Machine-learning estimates for known or invented materials

ML-r2SCAN+rVV10 run on amorphous Si59Ge25P16 oxide (remark: a learned potential made the glass) finished: formation energy = -2.5 eV/atom
ML-r2SCAN+rVV10 run on amorphous Al71N21C8 at 2.466 g/cm³ (remark: a learned potential made the glass) finished: formation energy = -0.4 eV/atom
ML-r2SCAN+rVV10 run on amorphous 61.7ZnO–23.5In2O3–14.8SiO2 (mol%) (remark: a learned potential made the glass) finished: formation energy = -1.9 eV/atom
ML-r2SCAN+rVV10 run on amorphous Ga at 3.639 g/cm³ (remark: a learned potential made the glass) finished: formation energy = 0.3 eV/atom